Surrogate-model predictions

- monoclinic HfO2 (P21/c), complex of a Cr_i interstitial and a Mn_i interstitial: surrogate HSE06 (remark: shallow levels aren't counted) +1/0 ionization level above the VBM 3.79 eV